Estimates, from a fitted model

For each compound: ML-estimated formation enthalpy [eV/atom]; ML-estimated θ_D [kelvins]; ML-estimated highest zone-center phonon frequency [cm^-1]; ML-estimated room-temperature thermal conductivity [W/(m K)]
Zn3O2Se is -1.4 348 483 6.9
Fe3Mo is 0.02 478 286 16.4
PtSe is -0.32 192 275 11.3
LaCu5 is -0.13 270 227 31.6
Hf5Al3 is -0.37 293 395 10.1
HoSe3 is -1.3 204 238 10.6
SrWO3 is -2.6 437 665 46.1
NdGdO3 is -3.8 393 592 2.09
NaSm3H10 is -0.55 392 1475 2.70
Nd25FeO39 is -3.6 375 561 2.85
Al6Cd4SO16 is -2.6 438 1040 3.45
NiPb is -0.04 212 213 38.8
Ba3SrF8 is -4.2 299 305 3.14
Y2B2 [#71] is -0.55 440 690 28.3
CeClSe is -2.4 252 227 1.35
LaO3 is -2.4 369 949 2.49
Nb2Cr2O11 is -2.2 347 1016 3.71
CuSeO4 is -0.8 341 937 3.10
SrRuF6 is -2.8 314 628 1.42
Rb2PdRhO8 is -0.8 218 861 2.23
LuAlNi is -0.60 287 318 19.3
LuPd2 is -0.9 244 232 24.8
Cs2PbF6 is -2.6 138 516 1.17
SZr3 is -1.0 289 357 4.54